crystal & space group & method & DOS at the Fermi level [per eV per atom] \\
\hline
monoclinic Sr$_{3}$Zn$_{2}$In$_{4}$ & C2/m & ML-r2SCAN & 0.38 \\